# Neural-network predictions (not calculations)

With ML-r²SCAN+rVV10, we obtain for Ba4LiGa5Se12 (P-4) a formation energy of -1.43 eV per atom.
With ML-r²SCAN+rVV10, we obtain for AgSeS5 (P-1, triclinic) a predicted band gap of 0.10 eV.
With ML-r²SCAN+rVV10, we obtain for amorphous Si36Ta26Zr23Hf15 oxide (remark: a learned potential made the glass) a Young's modulus of 87 GPa.
Calculations on Pt2Si deposited on 4H-SiC(0001) with ML-r²SCAN with HSE06 band edges (remark: this method failed a lab check) yield an electron barrier of 1.80 eV.
With ML-r²SCAN with HSE06 band edges, we obtain for a Si atom occupying an As lattice site (Si_{As}) in ScAsO4 (P4mm, tetragonal) (remark: further charges may be stable) a transition level above valence band (0/-1) of 0.97 eV.
With ML-DD-RSH-CAM, we obtain for In on the Te site (In_{Te}) in InAsTe3 (Cmc2_1, orthorhombic) (remark: further charges may be stable) a transition level above valence band (+1/0) of 0.61 eV.
With ML-r²SCAN+rVV10, we obtain for the neutral S vacancy (V_{S}) in Pb5TeS4 (I4/m, tetragonal) (S-rich growth conditions) a formation energy of 2.40 eV.
With ML-r²SCAN+rVV10, we obtain for the Ag2BaGeS4(100) (I-42m)/RbLuO2(10-14) (R-3m) interface (remark: this method failed a lab check) a work of separation of 0.45 J/m².
Calculations on the NaTaO3/La0.5Bi0.5AlO3 interface grown on PrScO3(001) with an ML model of a dielectric-dependent hybrid + spin-orbit coupling (remark: this method failed a lab check) yield a hole barrier from the first layer into the second of -0.16 eV.
Calculations on the largely disordered Cd3Zr/HfO2 interface, interfacial oxygen 2 nm⁻² with ML-DFT-r2SCAN (remark: a learned potential made the glass) yield a unrelaxed work of separation of 3.05 J/m².
Calculations on Ti2In5 deposited on Si(100), with Se segregation with ML-r²SCAN with HSE06 band edges (remark: this method failed a lab check) yield an electron barrier of 0.36 eV.
With ML-r²SCAN+rVV10, we obtain for the dilute limit of Zn doping in Sb (R-3m, rhombohedral) a heat of solution from its element of 0.57 eV.
Calculations on InCu4AsP4S13 (P-1, triclinic) with ML-DFT-r2SCAN (remark: without LO-TO splitting) yield a highest zone-center phonon frequency of 581 cm⁻¹.
With ML-DFT-PBEsol, we obtain for Hf2InS2(0001) (R-3m, rhombohedral) a work function of 4.39 eV.
With ML-r²SCAN+rVV10, we obtain for a-Hf–Zr–Al–O–N (29.7 at.% Hf, 6.3 at.% Zr, 3.1 at.% Al, 29.2 at.% O and 31.7 at.% N) (remark: a learned potential made the glass) a Young's modulus of 164 GPa.
Calculations on a-La–Si–Mg–O (22 at.% La, 11.9 at.% Si, 4.6 at.% Mg and 61.5 at.% O) with an ML model of a learned potential yield a density of 5.02 g/cm³.